Surrogate-model predictions for possibly hypothetical materials (not calculations):

When C11H11Cl2N2Sb [P21/m] is calculated with ML-r2SCAN+rVV10, the hole density of states mass is 5.7 m_e.

When Sm2MnTl6Ga [Pm-3m] is calculated with ML-r²SCAN, the longitudinal sound speed is 2.80 km/s.